# ML estimates (not calculations)

Calculations on YPd3(110) on MgCN2(01-12) with ML-r2SCAN+rVV10 (remark: this method failed a lab check) yield an interface separation energy of 1.0 J/m2.
Calculations on ScNbO4 in I41/amd with ML-r2SCAN meta-GGA yield an electron effective mass of 1.1 m0.
With ML-r2SCAN meta-GGA, we obtain for La3Ta2N6 in I4/mmm, tetragonal (remark: without LO-TO splitting) an ω_max(Γ) of 730 cm⁻¹.
With ML-r2SCAN+rVV10, we obtain for a-Al5Ge6Te76Se13 (remark: a learned potential made the glass) a Young's modulus of elasticity of 19 GPa.
With ML-r2SCAN meta-GGA, we obtain for the a-SiO2/a-HfO2 heterostructure with a ternary oxide interlayer of 75 cation% Ge and 25 cation% Ga (remark: a learned potential made the glass; this method failed a lab check; the HfO2 is largely crystalline) a ΔVth of -0.01 V.
Calculations on Rb2PdPt in P21/m, monoclinic with ML-GGA-PBEsol yield an estimated electronic band gap of 0.0 eV.
Calculations on the yttrium trialuminide (112) surface in I4/mmm, tetragonal with ML-r2SCAN meta-GGA yield a workfunction of 3.9 eV.
Calculations on MnZr2ScBi4 in Imma, orthorhombic with ML-r2SCAN meta-GGA yield an elastic shear modulus of 35 GPa.
Calculations on C20H10F2N2O2 in P-1 with ML-HSE06 hybrid DFT yield an estimated electronic band gap of 2.7 eV.
With ML-r2SCAN meta-GGA, we obtain for a pair of Y_Mg and Mg_Y antisite defects in MgCuY4 in Cmcm, orthorhombic (charge: 0) an energy cost of swapping two nearby atoms of 0.8 eV.
Calculations on the Y5Ga2Sb (112) surface in I4/mcm, tetragonal with ML-RPBE yield an Ead of N using RPBE of -2.5 eV.
With ML-r2SCAN, quasi-harmonic to first order, we obtain for Ca3GaCuMo in P-3m1, trigonal a mean linear thermal expansion coefficient at 300 K from r2SCAN of 17 ppm/°C.
With ML-r2SCAN meta-GGA, we obtain for a pair of Be_S and S_Be antisite defects in Ce3BeCrS7 in P63, hexagonal (charge: 0) an energy cost of swapping two nearby atoms of 5.1 eV.
Calculations on P on S's site in Tl3PbAl7S13 in R3c with an ML model of the study of a defect (r2SCAN, against HSE06's band edges, with one trapped carrier's self-interaction removed) (remark: further charges may be stable) yield a defect formation energy at mid-gap under the most favorable growth conditions of 0.9 eV.
With ML-r2SCAN+rVV10, we obtain for a-(SiO2)0.557(B2O3)0.136(TiO2)0.159(ZrO2)0.148 (remark: a learned potential made the glass) a mass density ρm of 2.7 g/cm3.
Calculations on Ti2O3(11-20) on top of Cu2GeSe3(010) with ML-r2SCAN+rVV10 with HSE06 band edges (remark: this method failed a lab check) yield a Schottky barrier to the conduction band of -0.1 eV.